ML-DFT (r2SCAN) predicts that orthorhombic Mn2SrSi4 [Imma, orthorhombic] has a resistivity at 300 K of 80 μΩ cm.